A fitted model's guesses for materials that may not exist (not simulated directly):

When C4H8Cl2CuAs2O4 (space group C2/c, No. 15) is calculated with ML-r2SCAN+rVV10 shifted to the HSE06 gap, the long-wavelength birefringence is 0.097.